Machine-learning estimates, not calculations

estimated hybrid DFT (HSE06) gives vanadium hopping between interstitial positions in bixbyite Y2O3 (Ia-3) (neutral) a migration barrier of 1.69 eV.
ML-estimated DFT (r2SCAN) predicts that Re hopping between interstitial positions in monoclinic HfO2 (P2_1/c) (neutral) has a migration barrier of 2.86 eV.
ML-predicted DFT (r2SCAN) predicts that diffusion of the Zr_Si-V_Si complex in 3C-SiC (F-43m) (neutral) has a migration barrier of 5.16 eV.
ML-hybrid DFT (HSE06) gives Nb hopping between interstitial positions in InP (+2 charge state) a migration barrier of 1.53 eV.
ML-predicted hybrid DFT (HSE06) gives Mo hopping between interstitial positions in zinc blende ZnS (F-43m) (+3 charge state) a migration barrier of 1.5 eV.
estimated DFT (r2SCAN) gives B hopping between interstitial positions in α-quartz GeO2 (P3_121) (-1 charge state) a migration barrier of 2.04 eV.
ML-estimated DFT (r2SCAN) gives Mo hopping between interstitial positions in Ge (+2 charge state) a migration barrier of 1.17 eV.
estimated DFT (r2SCAN) predicts that Fe hopping between interstitial positions in bixbyite In2O3 (Ia-3) (neutral) has a migration barrier of 0.92 eV.